# Machine-learning estimates for possibly hypothetical materials (not calculations)

| Compound | Symmetry | Theory | Shear modulus [GPa] |
|---|---|---|---|
| Cu-Zn-Al compound Cu₁₄ZnAl | Amm2 | ML-r²SCAN | 51 |